Estimates from a network trained on simulations for known or invented materials (not simulated directly):

ML-r2SCAN+rVV10 shifted to the HSE06 gap run on BiCl2H6KO3SSn6 (P21/c) finished: refractive index at 589 nm = 2.67
ML-r2SCAN+rVV10 run on Sn5H5Se2N9O2 (P1) finished: gap slope with pressure = -16 meV/GPa
ML-r²SCAN run on CuGe2Mn2O2P2 (I-4m2) finished: Young's modulus = 72 GPa
ML-r2SCAN+rVV10 run on Cl5Pb2Tl (P-3m1) finished: vibrational free energy (298 K) = -71 meV/atom